Predictions of a model fitted to DFT for materials that may not exist.

We ran ML-r²SCAN+rVV10 on amorphous Zr31Hf29Ta25Co15 oxide (remark: a learned potential made the glass) and found that its formation energy is -3.3 eV per atom.
When tellurium tungsten silicon oxide glass (W/(Te+W+Si) = 0.27, Si/(Te+W+Si) = 0.07) is calculated with ML-r²SCAN+rVV10 (remark: a learned potential made the glass), the formation energy is -1.6 eV per atom.
When germanium lutetium potassium oxide glass (Lu/(Ge+Lu+K) = 0.22, K/(Ge+Lu+K) = 0.07) is calculated with ML-r²SCAN+rVV10 (remark: a learned potential made the glass), the formation energy is -2.2 eV per atom.
We ran ML-r²SCAN+rVV10 on tungsten boron aluminum oxide glass (B/(W+B+Al) = 0.13, Al/(W+B+Al) = 0.12) (remark: a learned potential made the glass) and found that its formation energy is -2.3 eV per atom.